Estimates, from a fitted model

# ML-estimated Debye temperature [kelvins]; ML-estimated shear modulus [GPa]; ML-estimated melting point [K]
Rb$_3$BW$_4$O$_{12}$, 360 59 1600
Fe2.11Cu0.04Os5B2, 390 149 2100
Fe$_6$Ni$_6$Se, 370 61 1400
Mn$_2$NaP$_2$, 320 31.2 1300
AlLiBa$_2$O$_4$, 370 41.4 1900
Ni$_2$CrCdSb$_2$, 270 44.2 1200
LaAl$_2$Rh$_2$, 250 36.6 1700
ZnS$_9$, 200 7.4 460
Hg$_4$In$_5$RbTe$_{12}$, 130 12.3 890
GaGeTe$_3$, 180 15.9 840
Ir$_2$Mn, 370 150 2200
LiIn2Rh, 270 41.2 1400
La2Ir3P4, 300 60 2000
K3Ba2PClBr3, 180 11.3 1100
PdTe$_{0.4}$Sn$_{0.6}$, 190 27.8 1100
Sc6Al16Si7, 500 55 1300
LaRu4In12, 250 48.0 1300
PbLa$_{13}$Ce$_6$, 140 14.5 1100
Ba2CuTe0.8W0.2O6, 350 50 1700
NiZnRh (Pnma), 350 66 1400
Ba$_4$SbLaO, 160 14.9 1300
Lu$_{0.1}$Sc$_{0.9}$MnGe (Pnma), 390 63 1700
In$_4$Pd$_4$Y, 240 36.9 1400
La$_2$B$_3$Pt, 330 61 2000
Mo$_6$Cu$_6$C, 420 98 1500
Co$_2$La, 210 26.5 1300
Zr$_2$Ni$_{0.9}$Fe$_{0.1}$, 230 24.4 1300
Li$_{0.3}$TaS$_{0.4}$Se$_{1.6}$, 210 34.6 1600
MoW$_2$La, 250 57 2000
Fe1.56HLi0.44OS, 340 28.8 1100
YbMo2Ru2, 270 60 1800
Cr$_3$Sb, 370 66 1500